Values estimated by a neural network for known or invented materials (not simulated directly)

With ML-DFT-PBEsol, we obtain for SrSi23 in Pm-3n, cubic a ΔHf of 0.03 eV atom⁻¹.

Calculations on PbAc2Th2Se8 in C2/c with ML-DFT-r2SCAN yield an electronic part of the relative permittivity (εel) of 7.98.

With ML-DFT-PBEsol, we obtain for Ti10Hg2PbSc16 in P3m1, trigonal a modulus of elasticity in shear of 39.2 GPa.

Calculations on amorphous Si66Ir26W8 oxynitride with 20% N with ML-r2SCAN with HSE06's shift (remark: a learned potential made the glass; this method failed a lab check) yield a predicted Tauc gap energy ET of 3.80 eV.